Estimated by a model fitted to DFT

1. Fm-3m LaMg3(110) on P63/mmc Sr(0001): ML-estimated r2SCAN+rVV10 work of separation per unit area 1.18 J m-2
2. Pd3Sn(111) (Pm-3m) on top of LaBO3(011) (Pnma): ML-estimated r2SCAN+rVV10 (remark: this method failed a lab check: work of separation) work of separation per unit area 0.75 J m-2
3. Na(110) on baddeleyite-type HfO2(−111): ML-estimated r2SCAN+rVV10 (remark: this method failed a lab check: a work of adhesion's change between two substrates) interface separation energy 0.62 J m-2
4. AuZn(110) (Pm-3m) on top of Cs2Se3(010) (Cmc21): ML-estimated r2SCAN+rVV10 (remark: this method failed a lab check: work of separation) work of separation per unit area 0.52 J m-2